Estimates for ideal, clean interfaces

P4/nmm ZrSiSe(001) on top of P42/nmc ZrO2(001); surrogate r2SCAN+rVV10 (remark: this method failed a lab check: work of separation); work of separation per unit area 1.23 J m⁻²
P42/n Hf3Ge(100) on top of P63/mmc PtSb(10-10); surrogate r2SCAN+rVV10; work of separation per unit area 3.12 J m⁻²
Be(0001) bonded to NiSi(011) (MnP type); surrogate r2SCAN+rVV10 (remark: this method has passed no lab check, and failed one on pairs that react); interface separation energy 2.72 J m⁻²
I4/mmm MoSi2(110) on top of Pnma BaCl2(001); surrogate r2SCAN+rVV10 (remark: this method failed a lab check: work of separation); work of separation per unit area 0.86 J m⁻²
Im-3m Nb(111) on top of P-31m Ta2N(0001); surrogate r2SCAN+rVV10; work of separation per unit area 4.51 J m⁻²
Pnma Co2Si(100) on top of P63/mmc Tb(0001); surrogate r2SCAN+rVV10; work of separation per unit area 4.37 J m⁻²
P6/mmm TiB2(10-11) on top of Pm-3m LaZn(110); surrogate r2SCAN+rVV10; work of separation per unit area 2.68 J m⁻²
Fm-3m Ir(110) on top of F-43m GaP(111)A; surrogate r2SCAN+rVV10 (remark: this method failed a lab check: work of separation); work of separation per unit area 3.34 J m⁻²